Rough figures, taken from calculations and perturbed at random.

When a F atom occupying an O lattice site neighboring a F atom occupying an O lattice site in tetragonal hafnium silicate (I41/amd, No. 141) (remark: F_O–F_O(0) has rearranged away from the named sites; the host may rearrange around F_O–F_O(0); the host may rearrange around F_O–F_O(-2)) is treated with approximate r2SCAN meta-GGA, the transition level above valence band (0/-2) is about 5.5 eV.
Using approximate HSE06 hybrid DFT, we find that the segregation energy (from the interior of Si) for interstitial Cl at the Ge/Si(001) interface (1.69·10¹⁴ at./cm²) (remark: another sort of site lies lower) is -0.01 eV.
Turning to diffusion of Ru-site Mo via Ru vacancies in hexagonal ruthenium (P63/mmc, No. 194, hcp), the approximate r2SCAN meta-GGA solute-vacancy binding energy (positive if they attract) amounts to about 0.0 eV.
In the case of a MoSe2/MoS2 heterobilayer (remark: this method failed a lab check: barrier for holes), the hole barrier from the lower sheet into the upper from approximate r²SCAN+rVV10 with HSE06 band edges is about -0.4 eV.
Within the approximate HSE06 hybrid DFT approximation, the binding energy (positive if they attract) (between neutral defects) for a F atom occupying an O lattice site neighboring a Mg atom occupying a Si lattice site in alpha-quartz silica (P3221, No. 154) (remark: the host may rearrange around F_O(0); the host may rearrange around Mg_Si(0)) takes the value about 6.27 eV.
Approximate HSE06 hybrid DFT puts the binding energy (positive if they attract) (between neutral defects) for N on Ge's site next to Si on Ge's site in diamond-cubic Ge (Fd-3m) at about 0.67 eV.
Using approximate r²SCAN with HSE06 band edges, we find that the hole barrier for the MnPt3/c-BN (001) contact (remark: this method failed its lab check) is about 3.50 eV.
We consider PdS2 on PtTe2, for which the approximate r²SCAN+rVV10 with HSE06 band edges electron barrier from the lower sheet into the upper is 0.16 eV.
In approximate r2SCAN meta-GGA, the segregation energy per defect associated with a Σ7 twist (111) grain boundary in Cu with its roomy atom taken out is -0.69 eV.
For C on O's site next to Hf on Ga's site in beta-Ga2O3 (C2/m) (remark: C_O–Hf_Ga(+5) may not be converged; the host may rearrange around C_O–Hf_Ga(+5); C_O(+5) may not be converged), the approximate HSE06 hybrid DFT binding energy (positive if they attract) (Fermi level at the host's own trapped hole's level) is about -2.6 eV.
Q: What is the approximate r2SCAN meta-GGA solute-vacancy binding energy (positive if they attract) for diffusion of Ni-site Ga via Ni vacancies in cubic nickel (Fm-3m, No. 225, fcc)? A: 0.13 eV.
Within approximate HSE06 hybrid DFT, the binding energy (positive if they attract) (between neutral defects) for antisite Ga on the Sb sublattice neighboring a Te atom occupying a Sb lattice site in zincblende gallium antimonide (remark: Ga_Sb(0) may not be converged) comes to 0.99 eV.
[approximate r2SCAN meta-GGA] The lowest energy found relative to the nearest pair (charge +3, 4.98 Å apart) for a Ti atom occupying an In lattice site neighboring an O vacancy defect in c-indium oxide is 0.0 eV.
